# Estimates from a network trained on simulations for materials that may not exist (not calculations)

Calculations on Sc2Ga4O9 (Pbam, No. 55) with ML-DFT (r2SCAN) yield a C66 of 76.5 GPa.
With ML-DFT (r2SCAN), we obtain for Sc4NiIr (P4/mmm, No. 123) a C66 of 42.0 GPa.
Calculations on BaCaZnBi2 (Cmc2_1, No. 36) with ML-r²SCAN+rVV10 yield an electron effective mass m_n* (density of states) of 0.41 m0.
With ML-r²SCAN+U, we obtain for Cs2NiF4 (I4/mmm) a largest gap in the phonon spectrum of 9 cm⁻¹.
With ML-DFT (r2SCAN), we obtain for Ba2TaGeAs3Ru3Pt4 (P-4m2, No. 115) a 450 nm reflectance of 45.3 %.
Calculations on the Ba3As2O8(01-12)/AlP(110) interface with ML-r²SCAN+rVV10 with HSE06 band edges yield a conduction band offset E_c(Ba3As2O8) − E_c(AlP) of 1.14 eV.
Calculations on Zr3Cu2Al4 (C2/m) with ML-DFT (r2SCAN) yield a 650 nm reflectance of 48.7 %.
Calculations on HfMg5Ag (Cmcm, No. 63) with ML-DFT (r2SCAN) yield a lateral contraction ratio ν of 0.269.
With ML-DFT (r2SCAN), we obtain for SrIrO3 (P2_1/m, No. 11) a maximum spin moment within an atomic sphere of 0.37 μB.
Calculations on HgVS2(PS4) (P2_1/c, No. 14) with ML-r²SCAN shifted to the HSE06 gap yield an E_onset (direct absorption, α = 10/μm) of 2.46 eV.
With ML-DFT (r2SCAN), we obtain for Ba2MgPd3Sn4 (P-4m2, No. 115) a C13 of 56 GPa.
Calculations on Ba2Hf3Si2Te2Pd (P-42m, No. 111) with ML-r²SCAN+rVV10 yield a density of electronic states at ε_F of 0.396 per eV per atom.
With ML-r²SCAN+rVV10 and r²SCAN, we obtain for W3PtSe2S6 (P-6m2) an I_IR of the strongest band of 52 km/mol.
With ML-DFT (r2SCAN), we obtain for Sc2Cu2Sb (P4/mbm, No. 127) a v_l of 5.11 km s⁻¹.
With ML-DFT (r2SCAN), we obtain for NaAlSiO4 (P213) an I_IR of the strongest band of 1176 km/mol.
With ML-DFT (r2SCAN), we obtain for InMoO3 (R3c) a pressure coefficient of the band gap dE_g/dP of 11 meV/GPa.